Approximate values from a learned model for materials that may not exist (not first-principles results).

[ML-r2SCAN+rVV10] B6O(01-12) with a Pt(110) overlayer (remark: this method failed a lab check): W_sep = 3.61 J/m^2
[ML-r2SCAN+rVV10] Fm-3m BaO(100) on Fm-3m Ca(100), fit 3 (remark: this method failed a lab check): W_sep = 0.86 J/m^2
[ML-r2SCAN+rVV10] GeSb2Te4(0001) with a VRh3(111) overlayer (remark: this method failed a lab check): W_sep = 1.87 J/m^2
[ML-r2SCAN+rVV10] MgSiN2(010) with a CuAu3(110) overlayer (remark: this method failed a lab check): W_sep = 1.66 J/m^2